ML estimates for known or invented materials (not first-principles results):

Rh2Ge/InAs (110) Schottky contact | ML-DFT (r2SCAN) | interface energy 0.72 J m-2
Pt3Pb/InAlP2 (001) Schottky contact | ML-DFT (r2SCAN) | interface energy -0.55 J m-2
TaV2/BeTe (110) Schottky contact | ML-DFT (r2SCAN) | interface energy 0.80 J m-2
TiPt8/AlN (000-1) Schottky contact | ML-DFT (r2SCAN) | interface energy 1.50 J m-2